Predictions of a model fitted to DFT for known or invented materials:

Within ML-HSE06, SrBeSi2Se2S4 [I4/mcm] is found to have an estimated band gap of 3.5 eV.